Neural-network predictions for possibly hypothetical materials (not simulated directly).

With ML-DFT (r2SCAN), we obtain for KLi₂Lu₇O₁₂ (C2/m) an atomic volume of 14 A^3/atom.
With ML-r2SCAN+rVV10, we obtain for Sr6Fe3As3P3O5 (R3m) an atomic volume of 19 A^3/atom.
With ML-HSE06+D3, we obtain for HfNbSe₄ (Pm) an atomic volume of 22 A^3/atom.
Calculations on AlPSe₄ (I222) with ML-r2SCAN+rVV10 yield an atomic volume of 29 A^3/atom.